Within ML-r2SCAN, AgCuF₃ (P-1) is found to have a mean electron effective mass of 7.6 electron masses.

Within ML-r2SCAN+U, SrSb₃Ni₂O₈ (Amm2) is found to have a mean electron effective mass of 1.08 electron masses.

NaTbSe₂ (R-3m) was studied in ML-r2SCAN+rVV10, where its mean electron effective mass equals 0.48 electron masses.

C₁₄H₁₇N₅ (P-1) was studied in ML-r2SCAN+rVV10, where its mean electron effective mass equals 6.0 electron masses.

Cs5Ta2S4Cl9 (Immm) was studied in ML-r2SCAN+rVV10, where its mean electron effective mass equals 5.6 electron masses.

K₂SrPbF₆ (P2₁/c) was studied in ML-r2SCAN+rVV10, where its mean electron effective mass equals 1.24 electron masses.

C₁₄H₁₄F₂CrN₄ (P2₁) was studied in ML-r2SCAN+rVV10, where its mean electron effective mass equals 10.7 electron masses.

CsRhNiH₆ (P2₁/m) was studied in ML-r2SCAN, where its mean electron effective mass equals 1.03 electron masses.

SnMnBrO₆ (P4₂nm) was studied in ML-r2SCAN, where its mean electron effective mass equals 1.08 electron masses.

La₂Ti₃O₉ (I23) was studied in ML-r2SCAN, where its mean electron effective mass equals 1.02 electron masses.

Within ML-r2SCAN, BaAlIO₆ (P312) is found to have a mean electron effective mass of 0.68 electron masses.

Within ML-r2SCAN, Rb₄BaU₃O₁₂ (Im-3m) is found to have a mean electron effective mass of 22.8 electron masses.

Ba₄TiO₆ (R-3c) was studied in ML-r2SCAN, where its mean electron effective mass equals 2.30 electron masses.

Fr2KAlCl6 (Fm-3m) was studied in ML-r2SCAN+rVV10, where its mean electron effective mass equals 0.40 electron masses.

Ca₅Zn₂O₇ (R-3m) was studied in ML-HSE06 with spin-orbit coupling where it matters, over all directions, where its mean electron effective mass equals 0.43 electron masses.

Within ML-r2SCAN+rVV10, K₂NaThTe₄ (P2/m) is found to have a mean electron effective mass of 0.94 electron masses.

Within ML-r2SCAN, Cs₂Rb₂Zr₂TiP₆O₂₃ (P-1) is found to have a mean electron effective mass of 15.3 electron masses.

Y₃InS₆ (R3) was studied in ML-r2SCAN, where its mean electron effective mass equals 0.80 electron masses.

Within ML-r2SCAN, Li₂₂Cu₄O₁₃ (C2/m) is found to have a mean electron effective mass of 0.92 electron masses.

Er₂Ta₂O₇Cl₂ (C2/m) was studied in ML-r2SCAN, where its mean electron effective mass equals 1.88 electron masses.

Within ML-r2SCAN+rVV10, Ba₅Nd₃Tl₈Ag₃Te₉S₁₄ (P1) is found to have a mean electron effective mass of 0.46 electron masses.

Within ML-r2SCAN+U+rVV10, Zn3Si2H4O9 (Pm) is found to have a mean electron effective mass of 0.47 electron masses.

Within ML-HSE06 with spin-orbit coupling where it matters, over all directions, AlPtO(BO₃) (Pnma) is found to have a mean electron effective mass of 1.30 electron masses.

Within ML-r2SCAN+rVV10, Rb₃Pr₃P₄S₁₆ (P-1) is found to have a mean electron effective mass of 2.8 electron masses.